Calculated results with some random noise added

With approximate HSE06, we obtain for a nearest-neighbor C_{Si}–F_{O} pair in quartz (SiO2) (P3_221, trigonal) a pairing energy (E_F at the VBM, > 0 is attractive) of 1.34 eV. Calculations on a nearest-neighbor V_{Ga}–V_{N} pair in wurtzite GaN (P6_3mc, hexagonal) with approximate HSE06 yield a pairing energy (E_F at the VBM, > 0 is attractive) of 1.19 eV.